| compound | symmetry | method | predicted band gap [eV] |
|---|---|---|---|
| AlCrRh2O6 | C2/c | ML-DFT-HSE06 | 3.0 |
| NiCdZn<sub>2</sub>Te<sub>4</sub> | I-42d, No. 122 | ML-G0W0 with spin-orbit coupling | 1.0 |
| Ra<sub>3</sub>Cr<sub>2</sub>Se<sub>8</sub> | C2/c, No. 15 | ML-DFT-HSE06 | 0.1 |
| Al3GaSi10N16 | P1 | ML-DFT-HSE06 | 3.2 |
| MgCdTi<sub>2</sub>O<sub>6</sub> | R3, No. 146 | ML-DD-r²SCANH with spin-orbit coupling | 5.6 |
| Sc<sub>3</sub>CoNi<sub>3</sub>Ag<sub>3</sub>F<sub>20</sub> | P1, No. 1 | ML-DFT-HSE06 | 4.2 |
| Ca2BiInO6 | Fm-3m | ML-DFT-HSE06 | 2.0 |
| MgGa<sub>2</sub>GeO<sub>6</sub> | C2/c, No. 15 | ML-DFT-HSE06 | 4.2 |
| Rb<sub>3</sub>Ta(O<sub>2</sub>)<sub>4</sub> (rubidium tetraperoxotantalate) | I-42m, No. 121 | ML-DFT-HSE06 | 5.3 |
| C<sub>8</sub>H<sub>9</sub>BCuF<sub>6</sub>N<sub>4</sub> | P4/nbm, No. 125 | ML-DFT-HSE06 | 3.8 |
| K<sub>5</sub>SbO<sub>5</sub> | P4<sub>1</sub>2<sub>1</sub>2, No. 92 | ML-DFT-HSE06 | 3.0 |
| CuAsSe<sub>2</sub> | Pca2<sub>1</sub>, No. 29 | ML-DD-r²SCANH | 0.8 |
| O<sub>2</sub>NiSn | P2<sub>1</sub>/m, No. 11 | ML-DFT-HSE06 | 1.7 |
| WSiAs<sub>3</sub> | P3m1, No. 156 | ML-DFT-HSE06 | 1.0 |
| Cs<sub>8</sub>RbTe<sub>4</sub>PdAu | Cc, No. 9 | ML-DFT-HSE06 | 1.7 |
| SrNiRuB<sub>2</sub> | I-4m2, No. 119 | ML-DFT-HSE06 | 0.0 |
| Bi<sub>2</sub>ZrO<sub>5</sub> | P4<sub>2</sub>/m, No. 84 | ML-DFT-HSE06 | 2.9 |
| CdTeSe | P2<sub>1</sub>3, No. 198 | ML-DFT-HSE06 | 1.1 |
| Bi<sub>8</sub>Tl<sub>3</sub>IrTa<sub>4</sub>O<sub>28</sub> | P1, No. 1 | ML-DFT-HSE06 | 1.2 |
| Ti<sub>3</sub>Sc<sub>4</sub>Sn<sub>4</sub> | P4/m, No. 83 | ML-DFT-HSE06 | 0.0 |
| V2SiO6 | C2/m | ML-DFT-HSE06 | 3.0 |
| AlGa<sub>2</sub>CuSnS<sub>7</sub> | P-1, No. 2 | ML-evGW0 | 1.8 |
| LaAg<sub>2</sub>UO<sub>2</sub>S<sub>2</sub> | P4mm, No. 99 | ML-DFT-HSE06 | 0.8 |
| Ca<sub>18</sub>Nb<sub>2</sub>Cu<sub>2</sub>NiO<sub>26</sub> | P222<sub>1</sub>, No. 17 | ML-DFT-HSE06 | 3.4 |